Estimated by a model fitted to DFT

compound, functional, remark, W_sep [J m⁻²]
Fm-3m NbC(100) on Pm-3m BaMoO3(100), surrogate r2SCAN+rVV10, -, 1.63
film of hexagonal Co(0001) on tetragonal Ba3In2O6(001), surrogate r2SCAN+rVV10, this method failed a lab check: work of separation, 0.9
film of tetragonal Ba2ZnN2(001) on cubic NaBr(100), surrogate r2SCAN+rVV10, -, 0.54
film of L10 NbIr(110) on chalcopyrite-type CuPN2(101), surrogate r2SCAN+rVV10, this method failed a lab check: work of separation, 3.96